Machine-learning estimates, not calculations

Crystal; Theory; Remark; W_sep [J/m²]
LaSn3 (100) [Pm-3m]/SrSn (001) [Cmcm]; ML-r2SCAN+rVV10; -; 1.2
P6/mmm ScB2(11-20) on Fm-3m RbI(100); ML-r2SCAN+rVV10; this method failed a lab check: work of separation; 0.5
I4/mmm TiH2(101) on P-3m1 MgI2(0001); ML-r2SCAN+rVV10; this method failed a lab check: work of separation; 0.2
Cd (10-11) [P6_3/mmc]/Sr4As2O (101) [I4/mmm]; ML-r2SCAN+rVV10; this method failed a lab check: work of separation; 1.1
BaF2 (110) [Fm-3m]/CdSnAs2 (101) [I-42d]; ML-r2SCAN+rVV10; -; 0.4
MoS2 (0001) [R3m]/SnO2 (110) [P4_2/mnm]; ML-r2SCAN+rVV10; -; 0.4
F-43m AlSb(110) on Fm-3m Rb2S(110); ML-r2SCAN+rVV10; -; 0.6
Fe2B (101) [I4/mcm]/CsF (110) [Fm-3m]; ML-r2SCAN+rVV10; this method failed a lab check: work of separation; 0.6